Estimates for ideal, clean interfaces

Task: estimate the ML-r2SCAN+rVV10 result for Ce (111) in contact with TiAl-terminated Ti3AlC (001) (antiperovskite structure) (remark: this method has passed no lab check, and failed one on pairs that react).
Answer: W_sep 2.56 J/m^2

Task: estimate the ML-r2SCAN+rVV10 result for In (101) in contact with MoSi2 (110) (molybdenum disilicide structure) (remark: this method has passed no lab check, and failed one on pairs that react).
Answer: W_sep 1.64 J/m^2

Q: What does ML-r2SCAN+rVV10 give for P-6m2 MoC(11-20) on R-3m RbLaSe2(0001) (remark: this method failed a lab check: work of separation)?
A: The W_sep is 0.3 J/m^2.

Task: estimate the ML-r2SCAN+rVV10 result for a hexagonal Pt2Si3 (0001)/rhombohedral TlBiTe2 (0001) junction (remark: this method failed a lab check: work of separation).
Answer: W_sep 0.65 J/m^2

Task: estimate the ML-r2SCAN+rVV10 result for Fm-3m ThO2(111) on P42/mnm ZnSb2O6(101).
Answer: W_sep 1.09 J/m^2

Task: estimate the ML-r2SCAN+rVV10 result for a tetragonal NbAs (103)/AlB2-type YbSi2 (11-21) junction.
Answer: W_sep 1.68 J/m^2

Task: estimate the ML-r2SCAN+rVV10 result for P63/mmc Mg(0001) on P4/nmm LaOF(101) (remark: this method failed a lab check: work of separation).
Answer: W_sep 0.61 J/m^2

Task: estimate the ML-r2SCAN+rVV10 result for Cmce CoGe2(110) on P-6m2 WC(10-10).
Answer: W_sep 3.55 J/m^2

Q: What does ML-r2SCAN+rVV10 give for a face-centered cubic Ag (110)/orthorhombic PtSi (101) junction?
A: The W_sep is 2.42 J/m^2.

Q: What does ML-r2SCAN+rVV10 give for a bcc V (100)/tetragonal Nb4N5 (001) junction?
A: The W_sep is 5.1 J/m^2.

Task: estimate the ML-r2SCAN+rVV10 result for a face-centered cubic Ag (100)/C15 LuIr2 (100) junction.
Answer: W_sep 2.59 J/m^2

Q: What does ML-r2SCAN+rVV10 give for Pm-3m Ti3AlN(100) on Fm-3m PbS(100) (remark: this method failed a lab check: work of separation)?
A: The W_sep is 2.05 J/m^2.

Task: estimate the ML-r2SCAN+rVV10 result for P-6m2 ZrTe(11-20) on Pm-3m Pd3Sn(100).
Answer: W_sep 2.6 J/m^2

Q: What does ML-r2SCAN+rVV10 give for a cubic TaC (100)/B2 VTc (111) junction?
A: The W_sep is 3.2 J/m^2.

Task: estimate the ML-r2SCAN+rVV10 result for a L12 CuAu3 (110)/orthorhombic ScAlO3 (100) junction (remark: this method failed a lab check: work of separation).
Answer: W_sep 1.2 J/m^2

Q: What does ML-r2SCAN+rVV10 give for Pm-3m PrHg(111) on R-3m MgB9N(0001) (remark: this method failed a lab check: work of separation)?
A: The W_sep is 2.6 J/m^2.